Task: estimate the ML-r2SCAN+rVV10 result for Cu3 Hf3 In3 Sb1 in R3c.
Answer: shear modulus G 57 GPa

Q: What does ML-r2SCAN give for the amorphous SiO2/HfO2 interface modified by an oxide layer of 75 at.% Nb and 25 at.% Ce on a cation basis (remark: a learned potential made the glass; this method failed a lab check; the HfO2 is largely crystalline)?
A: The V_th shift is -0.38 V.

Q: What does ML-r2SCAN give for an IrGa/H-terminated diamond(110) stack?
A: The interface energy E_int is 0.1 J/m^2.

Task: estimate the ML-r2SCAN result for In1 Se1 Ti6(210) surface in Pm-3.
Answer: surface energy 1.7 J/m^2

Q: What does an ML model of a dielectric-dependent hybrid with spin–orbit coupling give for LaSc0.75Y0.25O3/LaLuO3 on Ba0.5Pb0.5SnO3(001) (remark: this method failed a lab check)?
A: The barrier height for electrons going from LaSc0.75Y0.25O3 to LaLuO3 is 0.6 eV.

Task: estimate the ML-r2SCAN result for the (100) surface of Mg2Cd3In6 in P-1.
Answer: WF 4.0 eV

Task: estimate the ML-HSE06 result for At16 Cu8 Mo3 W1 in P-4m2.
Answer: estimated band gap E_g 1.0 eV

Q: What does ML-r2SCAN+rVV10 with HSE06 band edges give for a Hf(0001) contact to single-layer phosphorene (remark: this method failed a lab check)?
A: The n-type SBH is 0.8 eV.

Task: estimate the ML-r2SCAN result for Ca3PdRh2 in C2/c.
Answer: K_0 66 GPa

Task: estimate the ML-HSE06 result for Ba1 Bi1 O6 Ru1 in P312.
Answer: estimated band gap E_g 2.0 eV

Task: estimate the ML-r2SCAN result for largely disordered Mo on amorphous ZrO2 with 4.5 O/nm² between them (remark: a learned potential made the glass; this method failed a lab check).
Answer: WF_eff 4.2 eV

Q: What does ML-r2SCAN+rVV10 with HSE06 band edges give for a K self-interstitial in Bi1 K1 Te2 in R-3m (in the growth regime where the defect forms most readily) (remark: further charges may be stable)?
A: The E_form (E_F at midgap) is 1.2 eV.

Task: estimate the ML-r2SCAN result for Ba6 O17 Pu1 Zr2 in I-4m2.
Answer: conduction-band effective mass 24 m₀

Q: What does ML-r2SCAN give for In1 Sc1 Zn1 in F-43m?
A: The heat of formation is -0.4 eV atom⁻¹.

Q: What does ML-r2SCAN+rVV10 with HSE06 band edges give for the Pt(111) (Fm-3m)/La2SiO5(010) (P2_1/c) interface (remark: this method failed a lab check)?
A: The n-type SBH is 3.6 eV.

Q: What does ML-r2SCAN+rVV10 with HSE06 band edges give for Cu(001) on LiTaO3(11−20) (lithium niobate structure)?
A: The n-type SBH is 1.3 eV.

Task: estimate the ML-r2SCAN result for Li8La4ReTc3N16 in P21/c.
Answer: hole effective mass 4 m₀

Q: What does ML-r2SCAN give for As3 Ga1 Ge6 N2 Si4 Sn8 in P2_1?
A: The r2SCAN electronic dielectric constant is 16.

Task: estimate the ML-PBEsol result for Mg1 N2 W1 in R-3m.
Answer: shear modulus G 177 GPa

Task: estimate the ML-r2SCAN result for the amorphous SiO2/HfO2 interface modified by an oxide layer of 75 at.% Lu and 25 at.% Mg on a cation basis (remark: a learned potential made the glass; this method failed a lab check; the HfO2 is largely crystalline).
Answer: V_th shift -0.26 V

Task: estimate the ML-HSE06, on the structure from r2SCANh result for Au2 Ca1 Na7 Nb1 O6 in Cmcm.
Answer: electronic contribution to the relative permittivity at the HSE06 level 4.5

Task: estimate the ML-HSE06 on a learned potential's paths result for O migration by the vacancy mechanism in K2C5O9N8 in P-1 (charge: -2, path: the easiest).
Answer: migration energy barrier 0.8 eV

Q: What does ML-r2SCAN+rVV10 give for Ir(111) on LiYF4(101) (scheelite structure) (remark: this method failed a lab check)?
A: The separation work is 0.5 J/m^2.

Task: estimate the ML-r2SCAN+rVV10 result for S3 Sc1 Y1 in Pnma.
Answer: hole effective mass 0.7 m₀